These calculated values have been blurred a little, so none is exact

wurtzite AlN (space group P63mc), (Ca_Al–Ca_Al) defect complex by approximate DFT-HSE06 => E_bind (positive if bound) for neutral defects 0.38 eV
monoclinic ZrO2, (Nb_Zr–Mg_Zr) defect complex by approximate DFT-HSE06 => charge-state transition level (-/2-) under the CBM 1.07 eV
diamond cubic Si, (H_i–Au_Si) defect complex by approximate DFT-HSE06 => E_bind (positive if bound) for (Au_Si-H_i)[+] from Au_Si[0] + H_i[+] 1.3 eV
α-GaN, (P_N–Li_Ga) defect complex by approximate DFT-HSE06 (remark: Li_Ga–P_N(+4) can rearrange into a lower defect; Li_Ga–P_N(+4) has rearranged away from the named sites; Li_Ga–P_N(+2) can rearrange into a lower defect; Li_Ga–P_N can rearrange into a lower defect) => charge-state transition level (4+/2+) under the CBM 3.22 eV
zincblende GaAs, (H_i–O_As) defect complex by approximate DFT-HSE06 (remark: the host may rearrange around O_As(-1)) => E_bind (positive if bound) for Fermi energy at the conduction band edge 0.94 eV
MgO (space group Fm-3m), Al on Mg's site next to a vacancy of Mg by approximate DFT-HSE06 => E_bind (positive if bound) for (Al_Mg-V_Mg)[2+] from Al_Mg[+] + V_Mg[+] -0.29 eV
α-Al2O3 (space group R-3c), (V_O–Si_Al) defect complex by approximate DFT-HSE06 (remark: Si_Al–v_O can rearrange into a lower defect) => E_bind (positive if bound) for neutral defects 1.28 eV
zincblende InP, (Sn_In–O_P) defect complex by approximate DFT-HSE06 => charge-state transition level (2+/0) referenced to the VBM 0.24 eV
zircon-type ZrSiO4, (N_O–La_Zr) defect complex by approximate DFT-HSE06 => charge-state transition level (-/2-) under the CBM 3.64 eV
hexagonal La2O3 (space group P-3m1), Hf on La's site next to N on O's site by approximate DFT-HSE06 (remark: the host may rearrange around Hf_La–N_O(+6); Hf_La–N_O(+6) may not be converged; Hf_La–N_O(+5) may not be converged) => charge-state transition level (6+/5+) referenced to the VBM 1.11 eV
low quartz (SiO2), (K_i–S_O) defect complex by approximate DFT-HSE06 (remark: S_O–K_i(+2) is lower with its parts further apart; S_O–K_i(+1) is lower with its parts further apart) => charge-state transition level (2+/+) referenced to the VBM 0.59 eV
diamond-cubic Ge, Zn_i diffusion, neutral by approximate DFT-HSE06 (remark: At the lowest form or the saddle a carrier is only weakly bound, and spreads over much of the supercell) => migration barrier for 3D diffusion 0.86 eV
GaP (space group F-43m), Sb migration by the interstitial mechanism, zinc-blende, charge -1 by approximate DFT-r2SCAN => migration barrier for 3D diffusion 1.49 eV
monoclinic HfO2 (space group P21/c), (Nb_Hf–Lu_Hf) defect complex by approximate DFT-HSE06 => charge-state transition level (+/0) referenced to the VBM 0.82 eV
4H-SiC, (F_i–O_C) defect complex by approximate DFT-HSE06 => charge-state transition level (+/0) referenced to the VBM 2.82 eV
zincblende ZnTe, C_i diffusion, neutral by approximate DFT-HSE06 => migration barrier for 3D diffusion 0.75 eV
fluorite-type CoSi2, diffusion of the Au_Co-V_Co complex by approximate DFT-r2SCAN => migration barrier for 3D diffusion 2.48 eV
zincblende GaSb, diffusion of the B_Ga-V_Ga complex, -3 charge state by approximate DFT-r2SCAN => migration barrier for 3D diffusion 2.38 eV
wurtzite ZnO (space group P63mc), Cu on Zn's site next to a vacancy of Zn by approximate DFT-HSE06 => E_bind (positive if bound) for (Cu_Zn-V_Zn)[+] from Cu_Zn[0] + V_Zn[+] 1.02 eV
C (space group Fd-3m), Mg on C's site next to a vacancy of C by approximate DFT-HSE06 => E_bind (positive if bound) for (Mg_C-V_C)[0] from Mg_C[0] + V_C[0] 8.84 eV
h-BN, (Si_B–N_B) defect complex by approximate DFT-HSE06 (remark: the host may rearrange around N_B–Si_B(-1)) => E_bind (positive if bound) for (N_B-Si_B)[-] from N_B[0] + Si_B[-] 0.9 eV
zincblende ZnSe, (H_i–V_Se) defect complex by approximate DFT-HSE06 => E_bind (positive if bound) for (V_Se-H_i)[-] from V_Se[0] + H_i[-] 0.9 eV
HfZrO4 (space group Pc), (Y_Zr–Y_Zr) defect complex, an ordered alloy by approximate DFT-HSE06 => charge-state transition level (0/2-) referenced to the VBM 1.25 eV
wurtzite BeO, (V_Be–V_Be) defect complex by approximate DFT-HSE06 (remark: v_Be–v_Be(+2) can rearrange into a lower defect; v_Be–v_Be(+1) can rearrange into a lower defect; the host may rearrange around v_Be–v_Be(+1); v_Be–v_Be can rearrange into a lower defect) => charge-state transition level (2+/+) referenced to the VBM -0.14 eV